Estimated by a model fitted to DFT

At the ML-DFT-HSE06 level, a Li–N defect pair (Li$_\text{i}$–N$_\text{i}$) in 4H-SiC (remark: shallow levels aren't counted) shows a transition level above valence band (+2/+1) of 0.34 eV.